Estimated by a model fitted to DFT

With estimated DFT-HSE06, we obtain for I on Sb's site next to Mo on Ga's site in zinc-blende GaSb (F-43m) a binding energy (positive if they attract) (Fermi level at the valence band's top) of 0 eV.
Calculations on a defect pair of Co at an interstitial site and a Zr vacancy defect in monoclinic ZrO2 (P2_1/c) with estimated DFT-HSE06 (remark: shallow levels aren't counted) yield a transition level above valence band (+2/+1) of 1.03 eV.